ML-r²SCAN predicts that BaPd2BiAs(001) surface (P2_1/m) has a surface energy of 0.7 J/m². ML-r²SCAN predicts that TaRh2 (Pnnm) has a shear modulus of 87 GPa.